Properties predicted by machine learning for materials that may not exist (not calculations)

crystal; theory; remark; estimated Eg (Tauc) [eV]
Ge0.5K0.27Ti0.23O1.595 glass; ML-r²SCAN with HSE06's shift; "a learned potential made the glass; this method failed a lab check"; 4.60
Ge19Hf20Sb39Se22 glass; ML-r²SCAN with HSE06's shift; "a learned potential made the glass; this method failed a lab check"; 0.89
amorphous Zr28Bi63S9; ML-r²SCAN with HSE06's shift; "a learned potential made the glass; this method failed a lab check"; 1.38
ZrOxNy glass (O:N = 67:33); ML-r²SCAN with HSE06's shift; "a learned potential made the glass; this method failed a lab check"; 3.26
amorphous Hf69Co23Ta8 oxide; ML-r²SCAN with HSE06's shift; "a learned potential made the glass; this method failed a lab check"; 4.49
amorphous Cu65Zr22Si13 oxide; ML-r²SCAN with HSE06's shift; "a learned potential made the glass; this method failed a lab check"; 3.87
Nb23S12Se57Si8 glass; ML-r²SCAN with HSE06's shift; "a learned potential made the glass; this method failed a lab check"; 1.65
As25In15Se60 glass; ML-r²SCAN with HSE06's shift; "a learned potential made the glass; this method failed a lab check"; 1.49